formula; space group; theory; result
PbC6As2H18Cl4; P2_1/c; ML-r2SCAN meta-GGA; r2SCAN high-frequency relative permittivity 3.26
ordered Mg0.5Cd0.5Se; R3m; ML-HSE06 hybrid DFT; ion-clamped dielectric constant 5.07
ZnBiAlO4; Cmcm; ML-r2SCAN meta-GGA; ion-clamped dielectric constant 4.65
Li4MgZr3N6; P3; ML-r2SCANh; ion-clamped dielectric constant 6.51
copper(II) titanate; P2_1/c; ML-r2SCAN meta-GGA; r2SCAN high-frequency relative permittivity 7.01
Ag2TaNbO6; R3; ML-r2SCAN meta-GGA; ion-clamped dielectric constant 5.84
GdCu3O3; P-4; ML-r2SCAN meta-GGA; r2SCAN high-frequency relative permittivity 6.96
CdGa2Se4; I-4; ML-r2SCAN meta-GGA; r2SCAN high-frequency relative permittivity 6.56
CaMn2O4; P-6; ML-HSE06 hybrid DFT; ion-clamped dielectric constant 4.73
CsLaNb2O7; P4/mmm; ML-r2SCAN meta-GGA; r2SCAN high-frequency relative permittivity 4.31
Na2RaBa2HgAs2S2; P-3m1; ML-HSE06 hybrid DFT; ion-clamped dielectric constant 6.32
MnIrO4; C2/m; ML-HSE06, on the structure from r2SCAN+U; ion-clamped dielectric constant 8.6
Sr5Cr3O12F; P2_1; ML-HSE06 hybrid DFT; ion-clamped dielectric constant 3.22
CsBe2ScF8; R-3; ML-PBEsol+U; ion-clamped dielectric constant 2.06
Cd2AlTaO6; R-3; ML-r2SCAN and HSE06; ion-clamped dielectric constant 4.34
KTmSiGe3O10; R-3m; ML-r2SCAN meta-GGA; r2SCAN high-frequency relative permittivity 3.03
C26H32N6NiO8; P-1; ML-HSE06 hybrid DFT; ion-clamped dielectric constant 2.76
CuAlSeS; Cc; ML-HSE06 hybrid DFT; ion-clamped dielectric constant 5.84
Be2TaAcN6; I4/m; ML-r2SCAN+U and HSE06; ion-clamped dielectric constant 6.16
LaZr2F11; Ibam; ML-r2SCAN meta-GGA; r2SCAN high-frequency relative permittivity 2.33
Rb4TiO4; P4_2/n; ML-r2SCAN meta-GGA; r2SCAN high-frequency relative permittivity 2.78
YInN2; Pna2_1; ML-r2SCAN meta-GGA; ion-clamped dielectric constant 6.09
CsNb4GaTeO15; Pm; ML-r2SCAN meta-GGA; ion-clamped dielectric constant 4.45
CsVMoO6; I4; ML-r2SCAN meta-GGA; r2SCAN high-frequency relative permittivity 4.28